Q: What does ML-r2SCAN meta-GGA give for a (10-11)-oriented surface of Al17 La2 (R-3m)?
A: The work function is 3.90 eV.

Q: What does ML-r2SCAN meta-GGA give for the (11-20) surface of Y4Rh2Ag (R-3m)?
A: The work function is 3.25 eV.

Q: What does ML-r2SCAN+rVV10 give for the (10-12) surface of Ni5Sn3Se (P63/mcm)?
A: The work function is 4.56 eV.

Q: What does ML-r2SCAN meta-GGA give for a (110)-oriented surface of Au3 Mn1 (Pm-3m)?
A: The work function is 4.76 eV.

Q: What does ML-r2SCAN meta-GGA give for a (101)-oriented surface of Ba5 Hg3 O1 (P4/nmm)?
A: The work function is 2.36 eV.

Task: estimate the ML-r2SCAN meta-GGA result for a (11-4)-oriented surface of P2 Rh1 S3 Y6 (C2/m).
Answer: work function 3.03 eV

Q: What does ML-r2SCAN meta-GGA give for a (312)-oriented surface of Au1 Cu6 Mg1 (Pm-3)?
A: The work function is 4.31 eV.

Task: estimate the ML-r2SCAN meta-GGA result for a (010)-oriented surface of Ga1 Sc2 (P-1).
Answer: work function 3.49 eV